Neural-network predictions for materials that may not exist (not simulated directly).

compound & space group & system & method & vacuum work function [eV] \\
\hline
Zr3Pb2N2 & P-3m1 & (01-12) surface & ML-r²SCAN & 3.57 \\
Mo5As6C4 & P-3m1 & (0001) surface & ML-r²SCAN & 5.23 \\
Al$_3$ZnLa (01$\bar{1}$1) surface & P3$_2$21 & - & ML-r²SCAN & 3.91 \\
Co$_2$MoNb$_3$ (311) surface & Fd$\bar{3}$m & - & ML-r²SCAN & 4.02 \\